ML-r2SCAN predicts that Ti3Fe3Cu13Ni3 (P2_1/c) has a shear modulus μ of 64 GPa.
ML-r²SCAN+rVV10 predicts that a tetragonal CuGaTe2(110)/ferroelectric orthorhombic HfO2(100) junction (remark: this method failed a lab check) has an interfacial work of separation of 0.50 J/m^2.
ML-r²SCAN+rVV10 with HSE06 band edges predicts that a silicon-on-phosphorus substitution in InP (P6_3mc) (remark: further charges may be stable) has an acceptor level (0/-1) above E_v of 0.12 eV.
ML-r2SCAN predicts that ErMn4Al8 (I4/mmm) (remark: 4f levels left out) has a predicted band gap of 0.00 eV.
ML-r2SCAN gives the (001) surface of ZnAl2O4 (P2/c) a surface energy γ of 1.33 J/m^2.
ML-HSE06, on the structure from r²SCAN+U gives Nd3Fe3Sc2O12 (Ia-3d) an electronic dielectric constant of 4.24.
ML-r2SCAN gives Nb3Ti on amorphous Al2O3 with 4.5 O/nm² between them (remark: a learned potential made the glass; this method failed a lab check) an effective work function of 3.98 eV.
ML-HSE06 gives Na2Li2SrBi2 (R-3m) a predicted band gap of 0.86 eV.
ML-r2SCAN gives Ti4B12RuW (P-6m2) a plasma frequency ω_p of 3.98 eV.
ML-r2SCAN gives the (001) surface of Y4Ir5Pt6W3 (P-4m2) a surface energy γ of 1.93 J/m^2.
ML-r2SCAN gives Y3AlO (P-62m) a K_0 of 79 GPa.
ML-r²SCAN+U+rVV10 gives GeBe3Br8 (R-3m) an electron effective mass of 0.94 m_e.
ML-r2SCAN predicts that Ti4Hf2C3As3 (C2/c) has a heat of formation of -1.04 eV per atom.
ML-r²SCAN+rVV10 with HSE06 band edges predicts that monolayer h-BN on RuAl(110) (remark: this method failed a lab check) has an electron Schottky barrier of 3.05 eV.
ML-r²SCAN+rVV10 predicts that Sb3GeTe6 (2L) (remark: this method failed a lab check) has a work of adhesion of 0.345 J/m^2.
ML-r2SCAN gives a-Al–Si–B–O (16.4 at.% Al, 13.4 at.% Si, 7.5 at.% B and 62.7 at.% O) (remark: a learned potential made the glass) a static dielectric constant ε_0 of 5.27.
an ML model of a dielectric-dependent hybrid + SOC predicts that the junction between BiAl0.5Sc0.5O3 and CaSnO3, strained to Sr0.5Pb0.5Zr0.25Sn0.75O3 (001) (remark: this method failed a lab check) has a conduction-band edge of CaSnO3 above that of BiAl0.5Sc0.5O3 of -0.05 eV.
ML-r²SCAN+rVV10 with HSE06 band edges gives tetragonal SnO2(100) grown on orthorhombic Sr3Sn2O7(100) a valence-band edge of SnO2 above that of Sr3Sn2O7 of -1.30 eV.
ML-r²SCAN+rVV10 predicts that amorphous Hf59Ta31Si10 oxide (remark: a learned potential made the glass) has a modulus of elasticity in tension of 120 GPa.
ML-r²SCAN+rVV10 predicts that KAgHfSeS2 (P2_1/m) has an electron effective mass of 0.80 m_e.
ML-r²SCAN+rVV10 predicts that CsAg2VSe3S (C2) has a heat of formation of -0.74 eV per atom.
ML-HSEsol predicts that Al4TeSe2S (P2_12_12) (remark: without LO-TO splitting) has a highest optical phonon frequency at Γ of 487 cm⁻¹.
ML-HSE06 gives La3TiAs5 (P6_3/mcm) a predicted band gap of 0.00 eV.
ML-r²SCAN+rVV10 gives AgBSe2 (Cc) an electron effective mass of 0.68 m_e.